Machine-learning estimates, not calculations

Formula & Symmetry & System & Theory & Remark & Result \\
\hline
4H-SiC & P63mc & Te on Si's site next to vanadium (V, which isn't a vacancy) on Si's site & ML-predicted HSE & shallow levels aren't counted & transition level above valence band (+1/0) 2.55 eV \\
2H-MoS2 & P63/mmc & Mo on S's site next to interstitial Ni & surrogate HSE06 & - & complex binding energy for total charge +2 -0.06 eV \\
wurtzite GaN & - & Nb-on-Ga substitution directly beside interstitial Cr & ML-HSE06 & shallow levels aren't counted & transition level above valence band (+3/+2) 1.13 eV \\
β-Ga2O3 & C2/m & Mn interstitial paired with an O_i interstitial & ML-HSE06 & - & binding energy when E_F lies at mid-gap 0.72 eV \\
tetragonal SnO & - & Al_Sn-Hf_Sn pair & ML-predicted HSE06 & shallow levels aren't counted & ε(0/-1) − E_V 0.3 eV \\
HfZrO4 & Pc & Si on Hf's site next to interstitial Cr, an ordered alloy & ML-predicted HSE06 & shallow levels aren't counted & location of ε(+1/0) above the valence band edge 3.82 eV \\
Si & Fd-3m & Hf_Si-V_Si pair in the +1 charge state, diamond-cubic & ML-predicted r2SCAN & - & migration barrier 2.41 eV \\
Al2O3 & R-3c & vacancy-assisted Sr on Al sites (with V_Al) in the -4 charge state, corundum & ML-estimated r2SCAN & - & hopping barrier for long-range diffusion 2.67 eV \\
β-Si3N4 & - & substitutional C on the Si site and substitutional Sc on the Si site on neighbouring sites & ML-predicted HSE06 & - & complex binding energy with E_F at the valence band's top 1.26 eV \\
alpha-Ge & - & C_i-K_i complex & ML-HSE06 & shallow levels aren't counted & +1/0 level relative to the VBM 0.45 eV \\
zinc-blende GaP & - & Si_Ga-Co_i pair & ML-predicted HSE06 & - & fixed-charge binding energy (q = +2) -0.38 eV \\
Si2N2O & Cmc21 & interstitial Pt diffusion, orthorhombic, charge +2 & ML-estimated r2SCAN & - & hopping barrier for long-range diffusion 0.87 eV \\
polar orthorhombic HfO2 & Pca21 & Al on Hf's site next to In on Hf's site & surrogate HSE06 & - & binding energy (positive if they attract) (Al_Hf(-1) + In_Hf(-1) → Al_Hf–In_Hf(-2)) 0.01 eV \\
monoclinic ZrO2 & - & Ta_Zr substitutional defect paired with one N atom in an interstitial position at nearest-neighbour distance & ML-HSE06 & shallow levels aren't counted & depth of the -1/-2 level below the CBM 0.32 eV \\
bulk 2H-WSe2 & - & 1NN complex of an interstitial Cu atom with one Na atom in place of a host W atom & ML-HSE06 & - & binding energy for Na_W(-1) + Cu_i(+1) → Na_W–Cu_i(0) 0.96 eV \\
hexagonal BN & - & F_N-Nb_B complex & surrogate HSE06 & - & fixed-charge binding energy (q = +4) -1.74 eV \\